Wherever a method is named below, the value is a machine-learned estimate of what it would give, not a calculation or measurement. Some random noise has been added.

For one Al atom in an interstitial position at the TiAl2/Si(110) interface (remark: an idealized interface), we find the ML-r2SCAN dopant segregation energy (best interface site relative to the semiconductor interior, negative if the interface is preferred) to be -2.4 eV.
Note that the ML-r2SCAN solute segregation energy (energy with the dopant at its preferred interface site less that with it in the semiconductor) for a single Pd interstitial at the buried interface of CaBi2-covered Si(001) (remark: an idealized interface) is -1.3 eV.
In the ML-r2SCAN description of vanadium at an interstitial site at the plane of contact between ZrIr2 and Si(001) (remark: an idealized interface), the segregation energy (final minus initial energy as the dopant leaves the semiconductor interior for the best interface site) is -1.2 eV.
For the W interstitial at the plane of contact between amorphous Ba0.8La0.2O1.1 and Si(001) (remark: an idealized interface; a learned potential made the glass), the interface segregation energy (lowest-energy interface site minus semiconductor bulk site) expected from ML-r2SCAN is -1.3 eV.
For the Zn_i defect at the boundary between SiGe(001) and a film of Pt3Si (remark: an idealized interface), the ML-r2SCAN segregation energy per atom (most stable interface position minus a position inside the semiconductor) is -2.8 eV.
Question: For substitutional Nb on the Zn site immediately neighbouring the Ga vacancy in crystalline InGaZnO4, with Ga and Zn ordered in rows, what is the neutral complex binding energy in ML-HSE06? Answer: about 5.6 eV.
With the ML-r2SCAN functional, the segregation energy per atom (most stable interface position minus a position inside the semiconductor) for B occupying one Ge site sitting between the ScGe (CrB type) film and the Ge(001) surface (remark: an idealized interface) works out to about -0.6 eV.
The ML-HSE06 data give the binding energy (drop in energy from two distant neutral defects to one neutral pair) for a pair of adjacent defects in InGaZnO4 (P2/m) comprising interstitial Co and an interstitial Zr atom as about -0.1 eV.
Evaluating the relaxed adhesion energy (work per area to split the interface, minimized over which surface keeps the impurity) for Ti-ended Ti2GaC(0001) (211 MAX structure) covered first with 8.2e14 atoms/cm² of H and then with Sn(100) (remark: not checked against measurements) with ML-r2SCAN gives about 1.15 J/m².
For the minimum segregation energy (interface minus semiconductor interior, at the most favourable site) of an interstitial S atom at the Ga/Ge(001) interface (remark: an idealized interface), ML-r2SCAN yields -2.71 eV.
Going by ML-r2SCAN+rVV10, the interfacial work of separation (both surfaces relaxed, impurity retained by the one that binds it more strongly) for Ir(111) in contact with baddeleyite-type HfO2(111) across an interface containing Cl at 0.13 monolayer coverage (remark: this method failed a lab check: a work of adhesion's change between two substrates) should be 0.6 J/m².
For the Ag interstitial at the buried interface of PtGe2-covered Ge(001) (remark: an idealized interface), we find the ML-r2SCAN interface segregation energy to be -2.0 eV.
